# Output of a DFT surrogate for materials that may not exist (not first-principles results)

ML-r2SCAN with HSE06 band edges predicts that Hf2Ga on BeTe(001) (remark: this method failed a lab check) has a hole barrier of 0.69 eV.
ML-r2SCAN with HSE06 band edges predicts that trimolybdenum silicide deposited on aluminum nitride (0001̄) (remark: this method failed a lab check) has a hole barrier of 3.29 eV.
ML-r2SCAN with HSE06 band edges gives ytterbium deposited on H-terminated diamond(111) (remark: this method failed a lab check) a hole barrier of 1.57 eV.
ML-r2SCAN with HSE06 band edges predicts that NbAl3 on AlP(001) (remark: this method failed a lab check) has a hole barrier of 1.70 eV.